Calculated results with some random noise added

A defect pair of an arsenic atom occupying a nitrogen lattice site and a germanium atom occupying a gallium lattice site (As(N)–Ge(Ga)) in GaN (gallium nitride) was studied in approximate HSE, where its binding energy (positive if they attract) (As_N(0) + Ge_Ga(+1) → As_N–Ge_Ga(+1)) equals 0.68 eV.

Within approximate HSE, Ca on Al's site next to Si on Al's site in alpha-Al2O3 in R-3c is found to have a binding energy (positive if they attract) (between neutral defects) of 7.4 eV.

N migration by the vacancy mechanism in HfO2 in P21/c (monoclinic, on O's site, paired with a vacancy of O, charge +1) was studied in approximate r²SCAN, where its migration barrier (along [1 -1 0]) equals 2.35 eV.

Within approximate HSE, the arsenic–vacancy pair moving on the silicon sublattice in 3C-silicon carbide (q=+1) (remark: In r2SCAN the search met a form with two or more host atoms on other elements' sites, 2.7 eV under the path's top; The program warned of excitonic_instability at the lowest form or on the highest hop, so an electronic state may not be the lowest; At the highest saddle the closed shell isn't the lowest electronic state; If the spin changes on the way, to 2 unpaired electrons, the barrier in r2SCAN could be as low as 5.59 eV; If the spin changes on the way, to 2 unpaired electrons, the barrier in HSE06 could be as low as 6.25 eV) is found to have a migration barrier (in all three dimensions) of 6.96 eV.

Within approximate HSE, a defect pair of an oxygen atom occupying a nitrogen lattice site and a scandium atom occupying an aluminum lattice site (O(N)–Sc(Al)) in AlN (aluminum nitride) is found to have a binding energy (positive if they attract) (O_N(-1) + Sc_Al(0) → O_N–Sc_Al(-1)) of 0.61 eV.

Within approximate HSE, a defect pair of a carbon atom occupying an oxygen lattice site and a scandium atom occupying a zirconium lattice site (C(O)–Sc(Zr)) in m-zirconium dioxide (remark: C_O(+6) may not be converged) is found to have a binding energy (positive if they attract) (C_O(+6) + Sc_Zr(-1) → C_O–Sc_Zr(+5)) of 1.39 eV.

Within approximate HSE, a defect pair of a hafnium atom occupying an indium lattice site and a nitrogen atom occupying an oxygen lattice site (Hf(In)–N(O)) in bixbyite indium(III) oxide in Ia-3 (remark: Hf_In–N_O(+5) has rearranged away from the named sites; Hf_In–N_O(+5) may not be converged) is found to have a binding energy (positive if they attract) (Hf_In(+1) + N_O(+4) → Hf_In–N_O(+5)) of -1.41 eV.

A defect pair of sulfur on a lattice site and sulfur on a lattice site (S(C)–S(C)) in diamond (carbon) was studied in approximate HSE, where its binding energy (positive if they attract) (S_C(0) + S_C(+1) → S_C–S_C(+1)) equals 1.04 eV.

A defect pair of a lattice vacancy and the fluorine interstitial (V(Si)–F(i)) in Si (silicon) was studied in approximate HSE, where its transition level above valence band (0/-1) equals 0.97 eV.

Within approximate HSE, a defect pair of a hafnium atom occupying a gallium lattice site and a lithium atom occupying a gallium lattice site (Hf(Ga)–Li(Ga)) in monoclinic gallium(III) oxide is found to have a transition level above valence band (+1/0) of 1.29 eV.

A vacancy of Ga next to interstitial H in InGaZnO4 in P2/m (an ordered alloy) was studied in approximate HSE (remark: the host may rearrange around v_Ga(0); v_Ga can rearrange into a lower defect), where its binding energy (positive if they attract) (Fermi level at mid-gap) equals 2.08 eV.